Estimates, from a fitted model

compound | ML-estimated band gap [eV]
Sr₂La₄P₅: 0.77
Ba₄WN₄F₂: 2.48
Ca1.4Ba0.6CdAs2 [Cmc21]: 1.28
RbCuSe3P: 1.87
Rb₀.₁Cs₃.₉As₃BiSe₇: 1.12
Mn0.05Cd0.95F2: 6.32
Cd2ZnS0.6Se2.4: 2.09
BaAg₂GeS₂Se₂: 1.76
Ba0.7Sr4.3Mn5O13 [P4/m]: 1.63
LaZnO₂: 3.25
CsEr₀.₀₃Ho₀.₉₇CdTe₃: 1.78
MgTiSe₃: 0.69
CuP15: 1.34
GaLiP2S6: 3.10
Mo0.4W0.6S2: 2.03
TeP₂H₁₆C₆Br₂: 3.31
Au₂F₂O₃Sn: 1.77
Gd0.75Tb0.25Fe2BiSe6 [Pnma]: 0.52
Cu0.18Hf0.92Zr0.08Se2: 0.74
thallium(III) selenide: 1.08
PtSe: 0.76
Cd₀.₀₁In₀.₉₇Te₀.₀₃As₀.₉₉: 0.53
Sb₁.₉₆Bi₀.₀₄Se₃: 1.09
KInS3O8: 4.57